A fitted model's guesses

| formula | symmetry | case | method | heat of solution from its element [eV] |
|---|---|---|---|---|
| tetragonal Sr | I4/mmm | dilute Ni impurity | ML-r²SCAN | 0.99 |